Machine-learning estimates, not calculations

crystal & symmetry & system & method & remark & result \\
\hline
monoclinic HfO2 & P21/c & V_O vacancy next to a nitrogen atom at an interstitial site & estimated HSE06 & shallow levels aren't counted & E(+5/+4) − E_VBM 0.64 eV \\
3C-SiC & - & Pd_Si-C_i complex & ML-estimated HSE06 & - & binding energy, neutral complex from neutral partners 3.18 eV \\
monoclinic ZrO2 & P21/c & Y on Zr's site next to interstitial Cu & estimated HSE06 & - & charge-conserving binding energy for Y_Zr(-1) + Cu_i(+1) → Y_Zr–Cu_i(0) 0.33 eV \\
silicon & - & B_Si + V_Si complex carrying total charge -2 & estimated r2SCAN & - & migration energy 2.23 eV \\